Rough figures, taken from calculations and perturbed at random

β-Si3N4 (P63/m), Hf on Si's site next to Mg on Si's site
functional: approximate HSE06
remark: the host may rearrange around Hf_Si–Mg_Si(+1)
binding energy (positive if they attract) (Fermi level at the valence band's top): 0.52 eV

2H-aluminium nitride, Hf at the Al position adjacent to Hf at the Al position
functional: approximate HSE06
binding energy (positive if they attract) (between neutral defects): 1.7 eV

cubic diamond (carbon), substitutional Si adjacent to substitutional Al
functional: approximate HSE06
binding energy (positive if they attract) (Fermi level at the valence band's top): 0.79 eV

3C-gallium monophosphide, Zn at the Ga position adjacent to Cd at the Ga position
functional: approximate HSE06
binding energy (positive if they attract) (Cd_Ga(-1) + Zn_Ga(-1) + h⁺ → Cd_Ga–Zn_Ga(-1)): 0.04 eV

wurtzite zinc monoxide, O monovacancy adjacent to Mg at the Zn position
functional: approximate HSE06
binding energy (positive if they attract) (Mg_Zn(0) + v_O(0) → Mg_Zn–v_O(0)): -0.05 eV

4H-carborundum, Ti at the Si position adjacent to O at the C position
functional: approximate HSE06
binding energy (positive if they attract) (O_C(+1) + Ti_Si(0) → O_C–Ti_Si(+1)): 1.43 eV

cubic zinc telluride, interstitial H atom adjacent to a Zn monovacancy
functional: approximate HSE06
binding energy (positive if they attract) (between neutral defects): 2.2 eV

elemental silicon-I, interstitial C atom adjacent to substitutional S
functional: approximate HSE06
remark: S_Si–C_i(0) can rearrange into a lower defect; S_Si–C_i(0) has rearranged away from the named sites; S_Si–C_i can rearrange into a lower defect
binding energy (positive if they attract) (Fermi level at the conduction band's bottom): 2.56 eV